Machine-learning estimates for real and hypothetical materials (not calculations).

CsNaTlSb (R3m), at a temperature of 300 K
functional: ML-r²SCAN
lattice thermal conductivity: 0.68 W/(m K)

Sr2CdAs2 (Ibam), at a temperature of 300 K
functional: ML-r2SCAN+rVV10
lattice thermal conductivity: 1.53 W/(m K)